AgInSe2O8 (R-3, rhombohedral) by ML-DFT-r2SCAN -> elastic constant (C12) 41 GPa